# Machine-learning estimates for known or invented materials

We ran ML-DFT-PBEsol on WAl3(110) in No. 221 and found that its WF is 4.38 eV.
We ran ML-DFT-r2SCAN on Zn6Ge(01-12) in No. 148 and found that its WF is 4.26 eV.